Estimates, from a fitted model

Each compound, then its ML-estimated formation enthalpy [eV/at.]
Fe3BrF5 [P21/c], -2.21
Gd3NbSbPO8, -3.09
chromium iron oxide Cr0.2783Fe0.9317O2, -1.79
Ba0.88Sr0.12RbF3, -3.65
OPb4, -0.38
copper chromium sulfide Cu3CrS3, -0.49
LiS3, -0.59
rhenium arsenide Re3As4, -0.15